Machine-learning estimates, not calculations

Calculations on Co interstitial migration in bixbyite yttrium sesquioxide in #206 (2+ charge state) with surrogate r2SCAN meta-GGA yield a migration barrier of 1.07 eV.

Calculations on the Mn interstitial adjacent to a substitutional Hf impurity at the Mg site in magnesium monoxide in #225 with ML-estimated HSE06 hybrid DFT yield a pair binding energy (positive = bound) for (Hf_Mg-Mnᵢ)¹⁺ from Hf_Mg¹⁺ + Mnᵢ⁰ of 0.89 eV.